Surrogate-model predictions for known or invented materials (not calculations):

We ran ML-r²SCAN+rVV10 on non-crystalline bismuth lutetium aluminum oxide (Bi₀.₄₁Lu₀.₃₂Al₀.₂₇O₁.₅) (remark: a learned potential made the glass) and found that its density is 7.7 g/cm³.

When amorphous Ga18Al10Se24Te48 is calculated with ML-r²SCAN+D3 (remark: a learned potential made the glass), the formation energy is -0.3 eV/atom.

When Sc6NiN4 (I4/mmm) is calculated with ML-PBEsol, the phonon-limited resistivity at 300 K is 19 μΩ cm.

When the interface of BaTiₓGe₁₋ₓO₃ (x = 0.5) with NaNbO₃, strained to SrHf₀.₇₅Sn₀.₂₅O₃ (001) is calculated with an ML model of a dielectric-dependent hybrid+SOC (remark: this method failed a lab check), the hole barrier from the first layer into the second is 0.0 eV.

We ran ML-r²SCAN+rVV10 on a film of Ta₂AlC(0001) [P6₃/mmc] on Cd(0001) [P6₃/mmc] (remark: this method failed a lab check) and found that its work of separation is 2.9 J/m².

When non-crystalline Bi-Ti-Ta-O-N (cation ratio Bi:Ti:Ta = 47:40:13, N/(N+O) = 0.23) is calculated with ML-r2SCAN (remark: a learned potential made the glass), the estimated gap with tail states is 2.2 eV.

We ran ML-r²SCAN+rVV10 with HSE06 band edges on a film of CuAl₂(101) [I4/mcm] on ScN(100) [Fm3̄m] (remark: this method failed a lab check) and found that its electron barrier is -0.1 eV.

We ran ML-r2SCAN on In1 Mg1 Rh2 (Fm3̄m) and found that its shear modulus is 79 GPa.

When the (118) surface of Co9 Er1 Si2 (I4₁/amd) is calculated with ML-r2SCAN, the work function is 4.2 eV.

When Mn1 P2 Sm2 (P6₃/mmc) is calculated with ML-r2SCAN, the phonon-limited resistivity at 300 K is 70 μΩ cm.

We ran ML-r2SCAN on Ca1 Ga1 Ge1 Rh2 (I4mm) and found that its plasma frequency is 4.5 eV.

When non-crystalline Mg-Si-O-N (cation ratio Mg:Si = 60:40, N/(N+O) = 0.32) is calculated with ML-r2SCAN (remark: a learned potential made the glass), the formation energy is -2.3 eV/atom.

When Rb2Pb2O3 (I213) is calculated with ML-r²SCAN+rVV10, the formation energy is -1.4 eV per atom.

When a Hᵢ center in ordered Ba₀.₄Sr₀.₆Ca₃SiTe₂ (P2₁) is calculated with an ML model of the study of a defect (r²SCAN+rVV10, against HSE06's band edges) (remark: further charges may be stable), the defect's formation energy in mid-gap, under the growth that favours it is 0.5 eV.

We ran ML-r2SCAN on the (100) surface of KNaPbO3 (Cmc21) and found that its surface energy is 0.5 J/m².

When monolayer PbI₂ contacted by Rh(100) is calculated with ML-r²SCAN+rVV10 with HSE06 band edges (remark: this method failed a lab check), the electron barrier is 1.2 eV.

We ran ML-r²SCAN+rVV10 with HSE06 band edges on Ag(111)/molybdite-structured MoO₃(100) and found that its electron barrier is 0.4 eV.

We ran ML-r²SCAN+rVV10 on Mg2ZrSc2Cr2Te10 (Pm) and found that its estimated band gap is 0.0 eV.

We ran ML-r²SCAN+rVV10 with HSE06 band edges on a RbTbSe₂(112̄0) [R3̄m]/BaSnO₃(100) [Pm3̄m] stack (remark: 4f levels left out) and found that its valence offset (film less substrate) is 2.3 eV.

When amorphous As22Sb13Te37Se28 is calculated with ML-r²SCAN+rVV10 (remark: a learned potential made the glass), the density is 5.3 g/cm³.

When Al2 Pt2 Y1 (P4/nmm) is calculated with ML-r2SCAN, the shear modulus is 28 GPa.

We ran ML-r²SCAN+rVV10 on amorphous La43Zn37Sn20 oxide (remark: a learned potential made the glass) and found that its density is 6.2 g/cm³.

When the (100) surface of Cd2Ga6Sn2AsP9 (C2/c) is calculated with ML-r²SCAN+rVV10, the surface energy is 0.9 J/m².

We ran ML-HSE06 on a La(Sr) center in N3 Nb1 Sr2 (C2/c) (remark: further charges may be stable) and found that its transition level above valence band (+1/0) is 2.9 eV.